- MnLa2Ge2S6O: ML-estimated band gap ~ 3.0 electron volts